# Predictions of a model fitted to DFT for real and hypothetical materials (not calculations)

| compound | theory | remark | electron barrier from the first layer into the second layer [eV] |
|---|---|---|---|
| CdSe/Ge on InP(001) | ML-HSE06 + SOC | this method failed a lab check | 0.18 |
| GaAsSb (Sb content 81.25%)/In<sub>0.25</sub>Al<sub>0.3125</sub>Ga<sub>0.4375</sub>As<sub>0.25</sub>Sb<sub>0.75</sub> interface grown on GaAs(001) | ML-HSE06 + SOC | this method failed a lab check | -0.07 |
| InGaAs (In content 62.5%)/ZnMgSe (Zn content 93.75%) interface grown on ZnSe(001) | ML-HSE06 + SOC | this method failed a lab check | 0.64 |
| Al0.5Ga0.5As0.4375Sb0.5625/Al0.125Ga0.875Sb on AlSb(110) | ML-HSE06 + SOC | this method failed a lab check | 0.16 |
| AlP/In<sub>0.3125</sub>Ga<sub>0.6875</sub>As<sub>0.5625</sub>P<sub>0.4375</sub> interface grown on Al<sub>0.375</sub>Ga<sub>0.625</sub>As<sub>0.75</sub>P<sub>0.25</sub>(110) | ML-HSE06 + SOC | this method failed a lab check | 0.22 |
| InAlAs (In content 93.75%)/AlGaSb (Al content 75%) interface grown on GaSb(110) | ML-HSE06 + SOC | this method failed a lab check | 1.36 |
| Zn<sub>0.0625</sub>Mg<sub>0.9375</sub>S<sub>0.0625</sub>Se<sub>0.9375</sub>/GaAsSb (Sb content 50%) interface grown on InP(110) | ML-HSE06 + SOC | this method failed a lab check | -0.43 |
| Hg0.5Cd0.5S/Zn0.75Cd0.25Se0.25Te0.75 on GaSb(001) | ML-HSE06 + SOC | this method failed a lab check | 1.26 |
| InGaAs (In content 37.5%)/InP interface grown on AlAs<sub>0.875</sub>Sb<sub>0.125</sub>(001) | ML-HSE06 + SOC | this method failed a lab check | 0.21 |
| AlGaN (Al content 68.75%)/InGaN (In content 6.25%) interface grown on Cd<sub>0.125</sub>Zn<sub>0.875</sub>O(0001) | ML-HSE06 + SOC | this method failed a lab check | -0.90 |
| InGaAs (In content 31.25%)/In<sub>0.3125</sub>Al<sub>0.6875</sub>As<sub>0.625</sub>P<sub>0.375</sub> interface grown on In<sub>0.375</sub>Ga<sub>0.625</sub>As(001) | ML-HSE06 + SOC | this method failed a lab check | 0.63 |
| AlP/InAlN (In content 18.75%) interface grown on GaN(0001) | ML-HSE06 + SOC | this method failed a lab check | 0.40 |
| InGaN (In content 12.5%)/AlN interface grown on AlN(0001) | ML-HSE06 + SOC | this method failed a lab check | 1.72 |
| SiGe (Ge content 96.875%)/Zn<sub>0.0625</sub>Mg<sub>0.9375</sub>S<sub>0.5</sub>Se<sub>0.5</sub> interface grown on GaAs(001) | ML-HSE06 + SOC | this method failed a lab check | 0.35 |
| In<sub>0.375</sub>Al<sub>0.625</sub>As<sub>0.6875</sub>P<sub>0.3125</sub>/InAlP (In content 75%) interface grown on GaAs(001) | ML-HSE06 + SOC | this method failed a lab check | -0.03 |
| HgCdS (Hg content 50%)/GaSb interface grown on InP(110) | ML-HSE06 + SOC | this method failed a lab check | 1.04 |